{"compound": "non-crystalline Si0.5Al0.25Y0.25O1.548N0.135", "method": "ML-r2SCAN+rVV10", "remark": "a learned potential made the glass", "Young modulus [GPa]": 102}
{"compound": "non-crystalline 50TiO2–50CaO (mol%)", "method": "ML-r2SCAN+rVV10", "remark": "a learned potential made the glass", "Young modulus [GPa]": 90}
{"compound": "non-crystalline Zr0.54Hf0.46O1.286N0.476", "method": "ML-r2SCAN+rVV10", "remark": "a learned potential made the glass", "Young modulus [GPa]": 153}
{"compound": "non-crystalline 79.1TiO2–11.3Y2O3–7.9SiO2–1.7Ta2O5 (mol%)", "method": "ML-r2SCAN+rVV10", "remark": "a learned potential made the glass", "Young modulus [GPa]": 118}